Q: What does ML-r2SCAN+rVV10 with HSE06 band edges give for GaPO₄(01−12) covered by Cu(111)?
A: The electron barrier is 2.5 eV.

Q: What does ML-r²SCAN give for a-HfO₂ covered by Bi₃Cu (remark: a learned potential made the glass; this method failed a lab check)?
A: The effective work function is 4.4 eV.